ML estimates for possibly hypothetical materials (not first-principles results).

[ML-DD-r²SCANH with spin-orbit coupling] ZnAl2Te4 [Fd-3m]: estimated E_gap = 1.10 eV
[ML-HSE] Zr4GaAg [P2/m]: estimated E_gap = 0.00 eV
[ML-HSE] Ni5FeSiO8 [Immm]: estimated E_gap = 2.67 eV
[ML-DD-r²SCANH with spin-orbit coupling] TiSnO3 [R-3]: estimated E_gap = 2.47 eV
[ML-HSE06+D3] NiAl2Te4 [I4/m]: estimated E_gap = 1.50 eV
[ML-HSE06+D3] LaBP2 [I-42d]: estimated E_gap = 0.13 eV
[ML-HSE] Li3SmAt6 [C2/m] (remark: 4f levels left out): estimated E_gap = 3.36 eV
[ML-HSE] Fr2RbAs [P63/mmc]: estimated E_gap = 0.23 eV
[ML-HSE] Si20H8Cl2O2 [P21/c]: estimated E_gap = 1.70 eV
[ML-HSE] Co2GaRh3S8 [R3m]: estimated E_gap = 1.09 eV
[ML-HSE] Mg3B4O9 [Cmm2]: estimated E_gap = 7.44 eV
[ML-HSE] BiCdSiS4 [P4/nnc]: estimated E_gap = 2.93 eV
[ML-HSE] CsSrGe3P4 [I4/mmm]: estimated E_gap = 1.28 eV
[an ML model of an optimally tuned hybrid with spin-orbit coupling] NaGeClO6 [P-4m2]: estimated E_gap = 7.52 eV
[ML-HSE] RbTlPbBr6 [P312]: estimated E_gap = 2.33 eV
[ML-HSE] Rb2NaLiO2 [Ibam]: estimated E_gap = 3.96 eV
[ML-HSE] K2CaSn2S4 [C2/m]: estimated E_gap = 1.56 eV
[ML-HSE] Pb2(SeO4)F2 [C2/c]: estimated E_gap = 4.73 eV
[ML-HSE] NaAgC5O5·2H2O [Pbcm]: estimated E_gap = 2.67 eV
[ML-DD-r²SCANH with spin-orbit coupling] Y3AgGeS7 [P63]: estimated E_gap = 3.09 eV
[ML-HSE] RuN3Cl2 [P-1]: estimated E_gap = 3.32 eV
[ML-HSE] Re14H14NaBrN4O6 [C2/c]: estimated E_gap = 2.63 eV
[ML-HSE] Tutton salt Cs2Ni(SO4)2·6H2O: estimated E_gap = 6.31 eV
[ML-HSE] RbNpVO6 [C2]: estimated E_gap = 3.48 eV
[ML-HSE] Ag2CdSiTe3S [Cm]: estimated E_gap = 1.25 eV
[ML-HSE] MnNiPd2S5 [Amm2]: estimated E_gap = 0.00 eV
[ML-evGW0] SrSnP2 [I-42d]: estimated E_gap = 1.97 eV
[ML-HSE] Cu2TiO4 [P2/m]: estimated E_gap = 2.51 eV
[ML-HSE] CaSrSn2Te4 [P4mm]: estimated E_gap = 0.77 eV
[ML-DD-RSH-CAM with spin-orbit coupling] GdBe2PdSeBr7 [Pbca]: estimated E_gap = 3.48 eV
[ML-DD-RSH-CAM with spin-orbit coupling] KY7UAg7S17 [P3m1]: estimated E_gap = 2.09 eV
[ML-HSE] Ba3Fe6Sn2GeSe18 [P21/m]: estimated E_gap = 1.45 eV